Properties predicted by machine learning (not calculations):

CrNi2Ir (P4/mmm) by ML-DFT (r2SCAN) => energy of the lowest plasmon mode 19 eV